Crystal  Symmetry  Case  Theory  Remark  Result
amorphous Sn47In27Ga26 oxide  -  -  ML-r2SCAN+rVV10  a learned potential made the glass  Young modulus 123 GPa
Au6Ag5FeSc4Ba8(001) surface  R3m  -  ML-r2SCAN  -  work function φ 2.20 eV
cubic SiGe(110) deposited on orthorhombic CaTiO3(100)  -  -  ML-r2SCAN+rVV10  this method failed a lab check  work of separation (WoS) 1.60 J m-2
Ga4VTa3O16  P-1  T = 300 K  ML-r2SCAN  -  κ_L (isotopically pure) 4.9 W m⁻¹ K⁻¹